Neural-network predictions for known or invented materials (not first-principles results).

[ML-r²SCAN+rVV10] Sb in R-3m, dilute Zn solute: solution energy relative to the elemental solute = 0.57 eV